Predictions of a model fitted to DFT for real and hypothetical materials

Compound & Symmetry & Functional & Result \\
\hline
NiAg2GeSeS3 & P212121 & ML-r²SCANh & ε_∞ 7.50 \\
Be3Mo6N10 & Pmm2, no. 25 & ML-DFT (r2SCAN) & r2SCAN-calculated ε_inf 13.6 \\
Zn2InAsS2 & Imm2, no. 44 & ML-DFT (r2SCAN) & r2SCAN-calculated ε_inf 7.17 \\
Na5SiO3N & P21/m & ML-hybrid DFT (HSE06) & ε_∞ 2.68 \\
TbMg2NbS6 & Cmcm, no. 63 & ML-hybrid DFT (HSE06) & ε_∞ 7.14 \\
Ta3Co3GaSiPo & C2221 & ML-DFT (r2SCAN) & r2SCAN-calculated ε_inf 19.4 \\
YMg3Cr6AgSe14 & P32 & ML-r²SCAN and r²SCAN+rVV10 & ε_∞ 10.6 \\
Li5VO5 & C2/m, no. 12 & ML-r²SCANh & ε_∞ 3.96 \\
BeSiPON3 & P2_1/m, no. 11 & ML-DFT (r2SCAN) & r2SCAN-calculated ε_inf 3.67 \\
Sr16CeBi7I8 & C2/c, no. 15 & ML-r²SCAN+rVV10 and HSE06 & ε_∞ 6.59 \\
C3H7NO4 & Pna2_1, no. 33 & ML-hybrid DFT (HSE06) & ε_∞ 2.36 \\
Ge3N4 & P63/m & ML-DFT (r2SCAN) & ε_∞ 4.74 \\